Properties predicted by machine learning for known or invented materials.

tetragonal Y2Ni2B2SAg (#99) by ML-r2SCAN meta-GGA => average interband dielectric loss factor ε″ over the 800–2500 nm band 27.6
tetragonal Co2NiAl3 (#123) by ML-r2SCAN meta-GGA => average interband dielectric loss factor ε″ over the 800–2500 nm band 22.9
hexagonal Sr2AgAuP2 (#187) by ML-r2SCAN meta-GGA => average interband dielectric loss factor ε″ over the 800–2500 nm band 5.6
trigonal TaCu6C5 (#164) by ML-r2SCAN meta-GGA => average interband dielectric loss factor ε″ over the 800–2500 nm band 23.9
rhombohedral Al4PdPt4Rh (#166) by ML-r2SCAN meta-GGA => average interband dielectric loss factor ε″ over the 800–2500 nm band 34.5
hexagonal SrNi3Ge3 (#176) by ML-r²SCAN+rVV10 => average interband dielectric loss factor ε″ over the 800–2500 nm band 35.6
orthorhombic Ba2Al4CuSi3 (#65) by ML-r2SCAN meta-GGA => average interband dielectric loss factor ε″ over the 800–2500 nm band 29.0
MgIr6Zn (P4/mmm) by ML-r2SCAN meta-GGA => average interband dielectric loss factor ε″ over the 800–2500 nm band 67.0
cubic InNbPtCu (#216) by ML-r2SCAN meta-GGA => average interband dielectric loss factor ε″ over the 800–2500 nm band 18.8
orthorhombic Mn2Co3Ga (#65) by ML-r2SCAN meta-GGA => average interband dielectric loss factor ε″ over the 800–2500 nm band 30.8
orthorhombic La6Mg7Al20GaCu4 (#71) by ML-r2SCAN meta-GGA => average interband dielectric loss factor ε″ over the 800–2500 nm band 48.0
tetragonal Zr8Pt3Au (#123) by ML-r2SCAN meta-GGA => average interband dielectric loss factor ε″ over the 800–2500 nm band 39.7
tetragonal Sn4Zn3 (#139) by ML-r2SCAN meta-GGA => average interband dielectric loss factor ε″ over the 800–2500 nm band 73.7
hexagonal Sc3RuRh2Al3 (#189) by ML-r2SCAN meta-GGA => average interband dielectric loss factor ε″ over the 800–2500 nm band 41.3
Ca3Cu3NiAs10 (P1) by ML-r2SCAN meta-GGA => average interband dielectric loss factor ε″ over the 800–2500 nm band 29.7
tetragonal TiTaRu2 (#123) by ML-r2SCAN meta-GGA => average interband dielectric loss factor ε″ over the 800–2500 nm band 26.8
YScMgGe2 (I-4m2) by ML-r2SCAN meta-GGA => average interband dielectric loss factor ε″ over the 800–2500 nm band 22.4
trigonal LaPd2AgGa2 (#164) by ML-r2SCAN meta-GGA => average interband dielectric loss factor ε″ over the 800–2500 nm band 36.4
hexagonal ordered Mg0.8Zn0.2GaAg2 (#186) by ML-r2SCAN meta-GGA => average interband dielectric loss factor ε″ over the 800–2500 nm band 49.0
Mg6AgGa (P-6m2) by ML-r2SCAN meta-GGA => average interband dielectric loss factor ε″ over the 800–2500 nm band 74.3
orthorhombic Sr2Zn11Ir4Rh3 (#38) by ML-r2SCAN meta-GGA => average interband dielectric loss factor ε″ over the 800–2500 nm band 38.8
tetragonal Pd3AgAu4 (#139) by ML-r2SCAN meta-GGA => average interband dielectric loss factor ε″ over the 800–2500 nm band 25.9
tetragonal CaTi2Ir2 (#139) by ML-r2SCAN meta-GGA => average interband dielectric loss factor ε″ over the 800–2500 nm band 22.5
orthorhombic ScWB2 (#38) by ML-r2SCAN meta-GGA => average interband dielectric loss factor ε″ over the 800–2500 nm band 14.4